Formula; Symmetry; Case; Method; Formation energy E_f [eV]
BaAc₂CoO₅; Immm; neutral vacancy on the O sublattice, at the O-rich extreme; ML-r²SCAN+U; 5.5
AgTaS₃; Pnma; neutral vacancy on the S sublattice, at the S-rich extreme; ML-HSE06+D3; 1.6
Sc₂V₃Ru; P6₃/mmc; neutral vacancy on the Ru sublattice, at the Ru-rich extreme; ML-r²SCAN; 3.6
ordered Mg₀.₅Cd₀.₅Sb₄Se₄; P-3m1; neutral vacancy on the Se sublattice, at the Se-rich extreme; ML-r²SCAN; 1.8
Cu₇C; P-43m; neutral vacancy on the C sublattice, at the C-rich extreme; ML-r²SCAN; -0.2
Na₇FeWN₅; P2₁/c; neutral vacancy on the N sublattice, at the N-rich extreme; ML-r²SCAN; 2.7
LiAgSe; P4/nmm; neutral vacancy on the Ag sublattice, at the Ag-rich extreme; ML-r²SCAN+rVV10; 0.5
Zr₃AlV₃Fe; Cmcm; neutral vacancy on the Zr sublattice, at the Zr-rich extreme; ML-r²SCAN; 3.3
V2Fe2C3; C2/m; neutral Fe vacancy, Fe-rich; ML-r²SCAN; 1.5
RbLa(CO₃)₂; C2/c; neutral vacancy on the C sublattice, at the C-rich extreme; ML-r²SCAN; 6.7
Ba₄ZrN₄; P-1; neutral vacancy on the N sublattice, at the N-rich extreme; ML-r²SCAN; 2.4
Zr2CuSn; P4/mmm; neutral Cu vacancy, Cu-rich; ML-r²SCAN; 1.1